| crystal | method | remark | electron barrier [eV] |
|---|---|---|---|
| P42/mnm CoGa3(001) on I4/mmm Ba2ZrO4(001) | ML-r²SCAN+rVV10 with HSE06 band edges | this method failed a lab check | 1.14 |
| Fm-3m Cu(110) on F-43m ScPdSb(110) | ML-r²SCAN+rVV10 with HSE06 band edges | this method failed a lab check | 0.44 |
| hexagonal Nb₃S₄(112̄0)/rhombohedral Ga₂O₃(101̄1) | ML-r²SCAN+rVV10 with HSE06 band edges | this method failed a lab check | 0.58 |
| tetragonal WSi₂(110)/cubic BaS(100) | ML-r²SCAN+rVV10 with HSE06 band edges | this method failed a lab check | 0.67 |
| CrB-type TaB(111)/hexagonal AlN(112̄0) | ML-r²SCAN+rVV10 with HSE06 band edges | this method failed a lab check | 2.45 |
| tetragonal Pt₃Ge(112)/rhombohedral MgCN₂(011̄2) | ML-r²SCAN+rVV10 with HSE06 band edges | this method failed a lab check | 3.07 |
| cubic AuZn(110)/tetragonal TeO₂(101) | ML-r²SCAN+rVV10 with HSE06 band edges | this method failed a lab check | 1.47 |
| rhombohedral Y₂C(0001)/monoclinic ZnV₂O₆(101̄) | ML-r²SCAN+rVV10 with HSE06 band edges | this method failed a lab check | 0.45 |
| cubic LaTe(100)/monoclinic ScTaO₄(110) | ML-r²SCAN+rVV10 with HSE06 band edges | this method failed a lab check | 0.72 |
| NaCl-type NdS(100)/tetragonal LaOBr(001) | ML-r²SCAN+rVV10 with HSE06 band edges | this method failed a lab check; 4f levels left out | 0.31 |
| hexagonal V₂AlC(0001)/tetragonal CdGeAs₂(110) | ML-r²SCAN+rVV10 with HSE06 band edges | this method failed a lab check | -0.15 |
| face-centered cubic Ag(100)/hexagonal CaP(101̄0) | ML-r²SCAN+rVV10 with HSE06 band edges | this method failed a lab check | 0.45 |
| Fm-3m HfN(100) on Pnnm RuP2(001) | ML-r²SCAN+rVV10 with HSE06 band edges | this method failed a lab check | 0.63 |
| fcc Cu(100)/antiperovskite Na₃OCl(100) | ML-r²SCAN+rVV10 with HSE06 band edges | this method failed a lab check | 0.61 |
| cubic CoGa(110)/pyrochlore La₂Zr₂O₇(110) | ML-r²SCAN+rVV10 with HSE06 band edges | this method failed a lab check | 2.34 |
| cubic PtSn₂(110)/α-SrUO₄(011̄2) | ML-r²SCAN+rVV10 with HSE06 band edges | this method failed a lab check | 0.55 |